{"formula": "Ga(010) on HfC(001) (rock salt structure)", "xc": "ML-r²SCAN+rVV10", "remark": "this method failed a lab check", "Young–Dupré contact angle [deg]": 59}